Neural-network predictions for known or invented materials

[ML-r²SCAN] SrRh2B2N [I4/mmm]: bulk modulus B = 186 GPa
[ML-r2SCAN+rVV10 with HSE06 band edges] Fd-3m C(100) on P21/c La2SiO5(100): hole barrier from C into La2SiO5 = 1.83 eV
[ML-r2SCAN+rVV10] Ba1 In1 N5 Nb2 [Pnma]: predicted energy gap = 1.85 eV
[ML-r²SCAN] In1 Ni9 [P312]: predicted energy gap = 0.00 eV
[ML-r2SCAN+D3] amorphous arsenic-antimony-tellurium (58 at.% As, 6 at.% Sb and 36 at.% Te) (remark: a learned potential made the glass): predicted band gap excluding tail states = 1.06 eV
[ML-r2SCAN+rVV10] amorphous Sn16.7Zn11.1W6.9O65.3 (remark: a learned potential made the glass): density (d) = 6.45 g/cm3
[ML-r2SCAN+rVV10] Co2MnSi (110) [Fm-3m]/NaBr (100) [Fm-3m] interface (remark: this method failed a lab check): work of separation = 0.41 J m-2
[ML-r2SCAN+rVV10 with HSE06 band edges] olivine-structured Mg2SiO4 (100)/Au (111) interface: electron barrier height = 4.39 eV